| compound | symmetry | case | functional | remark | result |
|---|---|---|---|---|---|
| ScGaAg4Cl10 | R-3m | - | ML-DFT-HSE06 | - | predicted energy band gap 3.50 eV |
| CdZrB2O6 | R-3, No. 148 | - | ML-DFT-r2SCAN | - | clamped-ion permittivity ε_∞ computed with the r2SCAN functional 3.62 |
| La5Ti3ReIr3Pt2Rh2 | Cmcm | - | ML-DFT-r2SCAN | - | intraband plasma frequency 2.37 eV |
| Pd2PtZn8 | C2/m | - | ML-DFT-r2SCAN | - | predicted energy band gap 0.00 eV |
| NiB in contact with Si(111), with Ti segregation | - | - | ML-r2SCAN with HSE06 band edges | this method failed a lab check | electron Schottky barrier 0.48 eV |
| Ir2MgSc6 | Fmmm, No. 69 | - | ML-DFT-r2SCAN | - | intraband plasma frequency 2.31 eV |
| ZnNaP | P63/mmc, No. 194 | - | ML-r2SCAN+rVV10 | - | lattice contribution to the thermal conductivity at room temperature (directional average, single isotope per element, r2SCAN + BTE) 5.4 W m⁻¹ K⁻¹ |
| tetragonal GeO2(101) grown on spinel ZnRh2O4(110) | - | - | ML-r2SCAN+rVV10 | this method failed a lab check | interface separation energy 1.70 J/m² |
| WAlSr3N5 | C2/m, No. 12 | - | ML-DFT-r2SCAN | - | electron band mass 1.16 m₀ |
| Rb2WO4 (dirubidium tungstate) | C2/m, No. 12 | Au(O) | ML-r2SCAN with HSE06 band edges | further charges may be stable | charge-state transition level (-/0) referenced to the VBM 4.15 eV |
| Zn12Cu3Mg2Sr2 | R-3m, No. 166 | (10-11) facet | ML-DFT-r2SCAN | - | work function 3.34 eV |
| PtSnS | P213, No. 198 | temperature: 300 | ML-r2SCAN+rVV10 | - | lattice contribution to the thermal conductivity at room temperature (directional average, single isotope per element, r2SCAN + BTE) 15.8 W m⁻¹ K⁻¹ |
| Mg(OH)F | P-3m1 | at 300 K | ML-DFT-r2SCAN | - | lattice thermal conductivity κ_l in the absence of isotopic disorder 13.0 W m⁻¹ K⁻¹ |
| β-Al1.25Ga0.75O3/β-Al1.5In0.25Ga0.25O3, coherently strained to (010)-oriented β-Al0.75In0.5Ga0.75O3 | - | - | an ML model of a dielectric-dependent hybrid+SOC | this method failed a lab check | VBO (β-Al1.25Ga0.75O3 relative to β-Al1.5In0.25Ga0.25O3) 0.15 eV |
| Na2SnF6 (sodium hexafluorostannate(IV)) | P42/mnm, No. 136 | at 300 K | ML-DFT-r2SCAN | - | lattice thermal conductivity κ_l in the absence of isotopic disorder 2.07 W m⁻¹ K⁻¹ |
| R-3c Fe2O3(01-12) on I41/a CaZnF4(101) | - | - | ML-r2SCAN+rVV10 | this method failed a lab check | interface separation energy 1.43 J/m² |